Estimates for ideal, clean interfaces

surrogate r2SCAN+rVV10 predicts that P6/mmm SrAg5(11-21) on Fd-3m LaRu2(111) has a work of separation of 2.1 J/m².
surrogate r2SCAN+rVV10 predicts that a rhombohedral RbHoS2(0001)/tetragonal SrWO4(112) junction has a work of separation of 0.3 J/m².
surrogate r2SCAN+rVV10 predicts that a 4H SiC(11-20)/tetragonal SrCu2O2(100) junction has a work of separation of 2.2 J/m².
surrogate r2SCAN+rVV10 gives Pmn21 WTe2(001) on P63mc ZnO(10-10) (remark: this method failed a lab check: work of separation) a work of separation of 0.5 J/m².
surrogate r2SCAN+rVV10 gives a bcc V(100)/cubic SrS(100) junction (remark: this method failed a lab check: work of separation) a work of separation of 1.1 J/m².
surrogate r2SCAN+rVV10 gives a bcc Ta(111)/trigonal BaMg2Bi2(0001) junction (remark: this method failed a lab check: work of separation) a work of separation of 2.6 J/m².
surrogate r2SCAN+rVV10 predicts that a D022 NbGa3(001)/tetragonal CuMnAs(100) junction has a work of separation of 2.6 J/m².
surrogate r2SCAN+rVV10 gives a hexagonal Nb2AlC(0001)/rhombohedral Ba3Nb2O8(0001) junction (remark: this method failed a lab check: work of separation) a work of separation of 1.4 J/m².
surrogate r2SCAN+rVV10 predicts that a tetragonal YSi2(103)/hexagonal Pm(0001) junction has a work of separation of 2.3 J/m².
surrogate r2SCAN+rVV10 predicts that Cmcm BaPd(010) on Pm-3m LaPd3(110) has a work of separation of 1.8 J/m².
surrogate r2SCAN+rVV10 gives a cubic GaSb(110)/rhombohedral NaScO2(10-14) junction a work of separation of 0.3 J/m².
surrogate r2SCAN+rVV10 predicts that P4/mbm Ta3B2(100) on I41/amd YSi2(001) has a work of separation of 3.5 J/m².
surrogate r2SCAN+rVV10 gives P63/mmc Ti(0001) on P4mm BaTiO3(100) (remark: this method failed a lab check: work of separation) a work of separation of 3.4 J/m².
surrogate r2SCAN+rVV10 predicts that P63/mmc Tc(10-11) on Cmcm SrSn(111) has a work of separation of 2.6 J/m².
surrogate r2SCAN+rVV10 gives P-6m2 WC(10-10) on P6/mmm NbB2(10-11) a work of separation of 3.7 J/m².
surrogate r2SCAN+rVV10 gives a hexagonal Nb2GaC(0001)/cubic HoTl(100) junction a work of separation of 3.5 J/m².
surrogate r2SCAN+rVV10 gives a hexagonal NbSe2(0001)/orthorhombic Pb2OClF(010) junction (remark: this method failed a lab check: work of separation) a work of separation of 0.2 J/m².
surrogate r2SCAN+rVV10 gives a fluorite-type PtIn2(111)/rhombohedral NiCl2(0001) junction (remark: this method failed a lab check: work of separation) a work of separation of 0.3 J/m².
surrogate r2SCAN+rVV10 gives Pm-3m ScAl3(110) on F-43m NbFeSb(110) (remark: this method failed a lab check: work of separation) a work of separation of 3.3 J/m².
surrogate r2SCAN+rVV10 gives a hexagonal TaB2(0001)/orthorhombic ZrSi(111) junction a work of separation of 4.3 J/m².
surrogate r2SCAN+rVV10 gives a hexagonal Hf(10-10)/monoclinic Ni3Sn4(20-1) junction a work of separation of 3.3 J/m².
surrogate r2SCAN+rVV10 predicts that a rock-salt PaAs(100)/cubic MgAu(100) junction has a work of separation of 1.8 J/m².
surrogate r2SCAN+rVV10 gives a hexagonal Re(10-10)/tetragonal AcOCl(001) junction (remark: this method failed a lab check: work of separation) a work of separation of 0.9 J/m².
surrogate r2SCAN+rVV10 gives Fm-3m Rb2TeCl6(111) on Pbcm TlF(001) a work of separation of 0.2 J/m².
surrogate r2SCAN+rVV10 gives a cubic CdS(100)/trigonal TiS2(0001) junction a work of separation of 0.3 J/m².
surrogate r2SCAN+rVV10 predicts that a hexagonal Zr5Si3(10-11)/hexagonal Sc5Ge3(10-10) junction has a work of separation of 3 J/m².
surrogate r2SCAN+rVV10 gives P4/mmm TiAl(110) on Fm-3m BaO(100) (remark: this method failed a lab check: work of separation) a work of separation of 1.7 J/m².
surrogate r2SCAN+rVV10 gives a monoclinic YTaO4(001)/fluorite ThO2(110) junction a work of separation of 1.2 J/m².
surrogate r2SCAN+rVV10 predicts that R-3m PtTe(0001) on Fm-3m PrH2(111) has a work of separation of 1.5 J/m².
surrogate r2SCAN+rVV10 gives a rhombohedral Ba2BiSbO6(0001)/rhombohedral Al4C3(0001) junction a work of separation of 0.7 J/m².
surrogate r2SCAN+rVV10 gives a SiC(110) (F-43m)/pyrochlore Lu2Sn2O7(110) junction a work of separation of 1.7 J/m².
surrogate r2SCAN+rVV10 predicts that a 1:2 ordered perovskite Ba3MgNb2O9(11-20)/cubic NaCl(110) junction has a work of separation of 0.7 J/m².